Rough figures, taken from calculations and perturbed at random.

According to approximate r2SCAN+rVV10 with HSE06 band edges, the valence offset (film less substrate) for Pnnm RuSb2(110) on P41212 TeO2(101) equals 1.77 eV.
Entry for substitutional P on Si site 1 of plane 2, with 4 Si nearest neighbors, in sample 14 of an amorphous Ti0.50Si0.50 contact to Si: approximate r2SCAN (VASP, relaxed) segregation energy from the bulk = about -0.86 eV.
For the segregation energy per defect for a Σ19(331) grain boundary in Rh with O in hole 1, the approximate HSE06 (VASP, on a learned potential's structure, mesh ang: 20) value is about -1.19 eV.
System: diffusion of the In_Y-Va_Y complex in rhombohedral yttrium oxide fluoride (3- charge state); functional: approximate HSE06; top of the highest hop in which the guest moves: 1.8 eV.
The approximate HSE06 prediction for the transition level below conduction band (+1/0) of As on Si's site next to interstitial C in diamond cubic Si (Fd-3m) is 0.5 eV.
System: a SnSe2/BiTeCl heterobilayer (remark: this method failed a lab check: barrier for holes); functional: approximate r2SCAN+rVV10 with HSE06 band edges; hole barrier from the lower sheet into the upper: about -0.4 eV.
Turning to Pm-3m TbZn(110) on Fm-3m SrF2(111) (remark: this method failed a lab check: a barrier's change between two metals on one substrate; 4f levels left out), the approximate r2SCAN+rVV10 with HSE06 band edges electron barrier amounts to 2.46 eV.
With approximate HSE06 + spin-orbit coupling, the shift of the electron barrier for Si0.5Ge0.5 contacted by an amorphous Ti0.62(Si,Ge)0.38 film containing arsenic on germanium site 4 (adjacent to 4 Ti, 1 Ge and 2 Si, sample 1) is -0.09 eV.
Approximate HSE06 binding energy (positive if they attract) (between neutral defects) for a H interstitial adjacent to Al-site Zr (H_i–Zr_Al) in alpha-aluminium oxide (R-3c, No. 167): 2.94 eV.
Density functional theory with approximate r²SCAN puts the migration barrier (in all three dimensions) for diffusion of the N_C-Va_C complex in 3C-carborundum (1+ charge state) at about 4.1 eV.
